Estimates for ideal, clean interfaces

formula  method  remark  work of separation [J/m2]
titanium diboride (10-11)/trichromium silicide (100) junction  ML-predicted r2SCAN+rVV10  -  4
iridium(001) coating on iridium monosilicide (011)  ML-predicted r2SCAN+rVV10  this method has passed no lab check, and failed one on pairs that react  4.5
Fm-3m DyH2(110) on P4/mbm Hf3Ge2(110)  ML-predicted r2SCAN+rVV10  -  2.5
body-centered cubic tungsten(111)/LaGa2(0001) junction  ML-predicted r2SCAN+rVV10  -  4.3
potassium(110) coating on Y-terminated yttrium diboride (0001)  ML-predicted r2SCAN+rVV10  this method has passed no lab check, and failed one on pairs that react  0.6
Fm-3m YSb(100) on Im-3m Na(100)  ML-predicted r2SCAN+rVV10  -  0.7
MgAu(100)/tetragonal yttrium disilicide (101) junction  ML-predicted r2SCAN+rVV10  -  2.2
germanium(100)/zinc tin phosphide (100) junction  ML-predicted r2SCAN+rVV10  -  1.4